Estimates only: a machine-learned model predicted what each named method would give, and no value below is a calculation or measurement. Some random noise has been added.

Within ML-predicted DFT (r2SCAN), the best-site segregation energy (interface minus semiconductor interior) for an interstitial Pt atom at the interface of Si(110) with an overlayer of Ti3Pd5 (relaxed from COD 1522190) (remark: an idealized interface) comes to -1.3 eV.
Modelling an interface between a-Al2O3 and Si3Ge(001) containing Ni at an interstitial site (remark: an idealized interface; a learned potential made the glass) with ML-predicted DFT (r2SCAN), one finds that the minimum segregation energy (interface minus semiconductor interior, at the most favourable site) is about -1.0 eV.
Within the ML-predicted DFT (r2SCAN) approximation, the interface segregation energy (lowest-energy interface site minus semiconductor bulk site) for an interface between Rh and Ge(110) containing a single Co interstitial (remark: an idealized interface) takes the value -1.8 eV.
Q: What is the ML-predicted DFT (r2SCAN) minimum segregation energy (interface minus semiconductor interior, at the most favourable site) for the TiNi2Ga/SiGe(100) interface with an extra Hf atom between lattice sites (remark: an idealized interface)? A: -3.1 eV.
Estimated interface segregation energy (referenced to the dopant inside the semiconductor, negative if the best interface site attracts it) for substitutional N on the Si site located at the Si(100)/Na boundary (remark: an idealized interface) (ML-predicted DFT (r2SCAN)): -2.6 eV.
ML-predicted DFT (r2SCAN) puts the segregation energy per dopant atom for Ge on the Si sublattice placed at the ScP-on-Si(100) interface (remark: an idealized interface) at about -0.02 eV.
The entry for C on a host lattice site at the interface between Zr5Ge3 and SiGe(110) (remark: an idealized interface) records the ML-predicted DFT (r2SCAN) segregation energy as about -1.6 eV.
In the case of Te at a site normally held by Si at the plane of contact between Ga and Si(100) (remark: an idealized interface), the dopant segregation energy (best interface site relative to the semiconductor interior, negative if the interface is preferred) from ML-predicted DFT (r2SCAN) is about -2.4 eV.
Property: interfacial segregation energy; system: the V2B3 (relaxed from COD 1510956)/Si(100) interface with Te on the Si sublattice (remark: an idealized interface); ML-predicted DFT (r2SCAN) value: -1.9 eV.
The ML-predicted DFT (r2SCAN) prediction for the interfacial dopant segregation energy of the Ti/Si(100) heterointerface hosting an interstitial Na atom (remark: an idealized interface) is -2.4 eV.
If you need the segregation energy (final minus initial energy as the dopant leaves the semiconductor interior for the best interface site) for the IrSi/SiGe(110) interface with Te occupying one Si site (remark: an idealized interface), ML-predicted DFT (r2SCAN) gives -1.79 eV.
Method: ML-predicted DFT (r2SCAN); property: segregation energy (negative when the best interface site is more stable than a site inside the semiconductor); structure: the In/Si(110) heterointerface hosting Zn occupying one Si site (remark: an idealized interface); value: about -1.0 eV.
With the ML-predicted DFT (r2SCAN) functional, the solute segregation energy (energy with the dopant at its preferred interface site less that with it in the semiconductor) for an interstitial H atom sitting between the TiB film and the Si(100) surface (remark: an idealized interface) works out to -1.12 eV.
For the segregation energy (dopant energy at the best interface site minus that inside the semiconductor) of the Nb/Si(100) interface with one Al atom in an interstitial position (remark: an idealized interface), ML-predicted DFT (r2SCAN) yields -3.05 eV.
